Neural-network predictions for materials that may not exist

ML-DFT (r2SCAN) run on BaMn2Pt3 [P6/mmm] finished: imaginary dielectric function ε2 (interband only) at 2 eV = 19.8
ML-DFT (r2SCAN) run on lanthanum nickel tin germanide (La₂Ni₄Sn₃Ge) [P4̄m2] finished: imaginary dielectric function ε2 (interband only) at 0.75 eV = 34.0